Estimates for ideal, clean interfaces

When P-6m2 ZrTe(10-10) on P42/nmc Zn3P2(100) is calculated with ML-predicted r2SCAN+rVV10 (remark: this method failed a lab check: work of separation), the work of separation W_sep is 0.58 J/m².